Output of a DFT surrogate (not calculations)

amorphous Ga63La24Sr13 oxynitride with 21% N
functional: ML-DFT (r2SCAN)
remark: a learned potential made the glass
ΔE_form: -2.31 eV atom⁻¹

Hf3Co4Pd2In3 (space group #139)
functional: ML-DFT (r2SCAN)
predicted band-gap energy: 0.00 eV